Surrogate-model predictions

Formula	Space group	System	Theory	Result
rock-salt magnesia	-	Ga–Zn defect pair (Ga<sub>Mg</sub>–Zn<sub>Mg</sub>)	estimated HSE	pair binding energy ((Ga<sub>Mg</sub>-Zn<sub>Mg</sub>)[+2] from Ga<sub>Mg</sub>[+1] + Zn<sub>Mg</sub>[+1], positive = bound) -0.3 eV
ordered Hf<sub>0.5</sub>Zr<sub>0.5</sub>O<sub>2</sub>	Pc	Ti–Be defect pair (Ti<sub>Hf</sub>–Be<sub>i</sub>), an ordered alloy	ML-predicted HSE	pair binding energy ((Ti<sub>Hf</sub>-Be<sub>i</sub>)[+1] from Ti<sub>Hf</sub>[−1] + Be<sub>i</sub>[+2], positive = bound) 0.98 eV
β-silicon nitride	P6<sub>3</sub>/m	Hf–Li defect pair (Hf<sub>Si</sub>–Li<sub>i</sub>)	estimated HSE	pair binding energy ((Hf<sub>Si</sub>-Li<sub>i</sub>)[−2] from Hf<sub>Si</sub>[−1] + Li<sub>i</sub>[−1], positive = bound) 0.83 eV
4H-SiC	P63mc	Ge on C's site next to Sc on Si's site	ML-predicted HSE	pair binding energy (Fermi level at the conduction band minimum, positive = bound) -0.27 eV
monoclinic zirconium oxide	P2<sub>1</sub>/c	Be–Sn defect pair (Be<sub>Zr</sub>–Sn<sub>Zr</sub>)	surrogate HSE	pair binding energy (Fermi level at the host's own trapped hole's level, positive = bound) 0.32 eV
InGaZnO<sub>4</sub> (IGZO)	P2/m	La–Te defect pair (La<sub>Ga</sub>–Te<sub>O</sub>), an ordered alloy	estimated HSE	pair binding energy ((La<sub>Ga</sub>-Te<sub>O</sub>)[+2] from La<sub>Ga</sub>[0] + Te<sub>O</sub>[+2], positive = bound) 0.74 eV
ZB gallium(III) arsenide	-	C–In defect pair (C<sub>As</sub>–In<sub>Ga</sub>)	ML-estimated HSE	pair binding energy (neutral defects, positive = bound) 0.07 eV
α-aluminium oxide	R-3c	Cu–K defect pair (Cu<sub>Al</sub>–K<sub>Al</sub>)	estimated HSE	pair binding energy ((Cu<sub>Al</sub>-K<sub>Al</sub>)[+1] from Cu<sub>Al</sub>[0] + K<sub>Al</sub>[+1], positive = bound) 1.47 eV
anatase (titania)	-	C–Ni defect pair (C<sub>i</sub>–Ni<sub>i</sub>)	ML-HSE	pair binding energy ((C<sub>i</sub>-Ni<sub>i</sub>)[+1] from C<sub>i</sub>[+1] + Ni<sub>i</sub>[0], positive = bound) 0.46 eV
wurtzite AlN	P63mc	La on Al's site next to Zr on Al's site	estimated HSE	pair binding energy ((La<sub>Al</sub>-Zr<sub>Al</sub>)[−1] from La<sub>Al</sub>[0] + Zr<sub>Al</sub>[−1], positive = bound) 0.51 eV
monoclinic HfO2	P21/c	Na on Hf's site next to interstitial N	estimated HSE	pair binding energy ((Na<sub>Hf</sub>-N<sub>i</sub>)[+2] from Na<sub>Hf</sub>[−1] + N<sub>i</sub>[+3], positive = bound) 2.37 eV
zinc-blende AlAs	F-43m	C on As's site next to Mg on Al's site	ML-HSE	pair binding energy (Fermi level in the middle of the gap, positive = bound) -0.25 eV